Calculated results with some random noise added

- C-type Y2O3, Al on Y's site next to F on O's site: approximate HSE06 association energy for Al_Y(0) + F_O(-1) → Al_Y–F_O(-1) 0.28 eV
- zinc-blende GaAs in F-43m, In_Ga substitutional defect as a nearest neighbour of C on the As sublattice: approximate HSE06 neutral-state association energy 0.26 eV
- wurtzite AlN, nearest-neighbor pair of Si substituting for Al and Ca replacing an Al atom: approximate HSE06 fixed-charge binding energy for Ca_Al(-1) + Si_Al(+1) → Ca_Al–Si_Al(0) 1.29 eV
- monoclinic HfO2 in P21/c, C_O-W_Hf complex: approximate HSE06 (remark: C_O–W_Hf can rearrange into a lower defect) energy lowering upon pairing, C_O(-2) + W_Hf(0) → C_O–W_Hf(-2) 0.56 eV
- β-Ga2O3, complex of Al replacing a Ga atom and Si replacing a Ga atom: approximate HSE06 equilibrium binding energy at the conduction band's bottom -0.04 eV
- wurtzite GaN, complex of Li in place of one Ga atom and P substituting for N: approximate HSE06 (remark: Li_Ga–P_N(+4) can rearrange into a lower defect; Li_Ga–P_N(+4) has rearranged away from the named sites; Li_Ga–P_N can rearrange into a lower defect) binding energy (positive if they attract) (Li_Ga(+1) + P_N(+1) + 2 h⁺ → Li_Ga–P_N(+4)) 4.3 eV
- hexagonal La2O3, Al on La's site next to interstitial O: approximate HSE06 binding energy of the 0 complex -0.33 eV
- monoclinic ZrO2 in P21/c, Ca substituting for Zr and Ga at a site normally held by Zr on neighbouring sites: approximate HSE06 (remark: the host may rearrange around Ca_Zr–Ga_Zr(+1); a lower state of Ca_Zr–Ga_Zr(+1) may be missing; the host may rearrange around Ca_Zr(0); the host may rearrange around Ga_Zr(+1)) binding energy for Ca_Zr(0) + Ga_Zr(+1) → Ca_Zr–Ga_Zr(+1) 1.56 eV